crystal, space group, system, theory, remark, result
Ta₈V, "I4/mmm, no. 139", -, ML-r²SCAN, -, specific heat at constant volume at 298 K 0.143 J/(g K)
Cu₃Ni₄O₇, "P1, no. 1", -, ML-r2SCAN+U, -, conduction-band density-of-states effective mass 6.3 m₀
RaCu₃Mn₄O₁₂, "Im3̄, no. 204", -, ML-r2SCAN+U, -, vibrational energy at 0 K 68.9 meV per atom
MgMnInTe₅Pd, "P2₁/m, no. 11", -, ML-r2SCAN+rVV10, -, ρ_calc 6.23 g/cm^3
TiMoN2, P4/mmm, neutral N vacancy, ML-r²SCAN, -, net magnetic moment of the vacancy supercell relative to the pristine supercell 0.002 μ_B
S8H16LiNO, P-1, -, ML-r2SCAN+rVV10 shifted to the HSE06 gap, -, Abbe no. 23.4
Sb₈Te₉S₃, "P3₁, no. 144", -, ML-r2SCAN+rVV10, -, 11 component of the elastic stiffness tensor in Voigt notation 61 GPa
BaLa₆Si₃Sc₆O₂₄F₂, "P3m1, no. 156", -, ML-r²SCAN, -, largest longitudinal piezoelectric voltage constant 25 mV m/N
Ca₇Sb₂Te₁₀, "P6₃mc, no. 186", neutral Te monovacancy, ML-r²SCAN, -, net magnetic moment of the vacancy supercell relative to the pristine supercell -0.002 μ_B
HfMo2O8, P-31c, -, ML-r2SCAN+rVV10, -, 44 component of the elastic stiffness tensor in Voigt notation 15.7 GPa
Y5Ag2Cd, I4/mcm, -, ML-r²SCAN, -, 13 component of the elastic stiffness tensor in Voigt notation 48 GPa
β-Ga₂O₃(2̄01)/TaB interface, -, -, ML-r2SCAN with HSE06 band edges, this method failed a lab check, p-type barrier height 4.33 eV
HfZn₂SiS₆, "R3̄m, no. 166", at 300 kelvin, ML-r2SCAN+rVV10, -, phonon thermal diffusivity 2.34 mm²/s
Cs₂PtPo₂, "Immm, no. 71", -, ML-r2SCAN+rVV10 shifted to the HSE06 gap, -, n(0) 2.71
BaAg₅Ga₂, "Immm, no. 71", -, ML-r²SCAN, -, T_lum (film thickness 10 nm) 35.2 %
Ba4SrO5, I4/m, Sc on Sr's site, ML-r2SCAN with HSE06 band edges, further charges may be stable, (0/+1) donor level below the conduction band 0.01 eV
BaLa₂Se₄, "I4̄2d, no. 122", -, ML-r²SCAN, -, ρ_calc 6.07 g/cm^3
GeNi₄P₂, "P4₂/mnm, no. 136", -, ML-r²SCAN, -, DOS at the Fermi level (SOC included) 0.560 per eV per atom
Ba₃Fe₂MoO₉, "P6₃mc, no. 186", at 300 kelvin, ML-r2SCAN+U, -, phonon thermal conductivity 2.63 W/(m K)
Bi₇WSb₂₄S₄₈, "Cm, no. 8", -, ML-r2SCAN+rVV10, -, speed of sound (longitudinal) 3.08 km/s
Er₃Au, "Pnma, no. 62", -, ML-r²SCAN, -, formation energy per atom including spin-orbit coupling -0.53 eV/atom
Si₂BiAs₃RuO₁₅, "Fmm2, no. 42", "neutral O monovacancy, oxygen chemical potential at its upper limit", ML-r²SCAN, -, energy of formation with atoms fixed at their unrelaxed positions 2.74 eV
Sr₂MnGa₉Se₃S₁₂, "P4₁22, no. 91", at 300 kelvin, ML-r2SCAN+rVV10, -, phonon thermal diffusivity 0.48 mm²/s
Ca₄CdSe₅, "R3̄m, no. 166", at 300 kelvin, ML-r2SCAN+rVV10, -, frequency below which phonons contribute 50% of κ_L 70.8 1/cm
CaGa₂N₂, "R3̄m, no. 166", -, ML-r²SCAN, -, hole-polaron mass m_pol 0.38 m₀
Cd₂PtSi₂, "C2/m, no. 12", -, ML-r²SCAN, -, interband ε_2 at 1 eV 21.7
Y₂Pt₆Mn, "R3̄m, no. 166", -, ML-r²SCAN, -, reflectivity (650 nm) 56.3 %
Ba₃Tl₂WO₉, "P1, no. 1", -, ML-r2SCAN+U shifted to the HSE06 gap, -, real part of the complex refractive index at 589 nm 2.35
GaAl15C8S8, C2/c, -, ML-r2SCAN+rVV10 shifted to the HSE06 gap, -, α at 589 nm (direct transitions only) 0.0 per μm
MnCo₂As₂, "P4mm, no. 99", -, ML-r2SCAN+rVV10, -, tensile modulus 112 GPa
SmFeVO₅, "P1̄, no. 2", -, ML-r2SCAN+U, -, formation energy per atom including spin-orbit coupling -2.73 eV/atom
TlTaBr₆, "P1, no. 1", -, ML-r2SCAN+rVV10, -, "m*_DOS,h 3.70 m₀"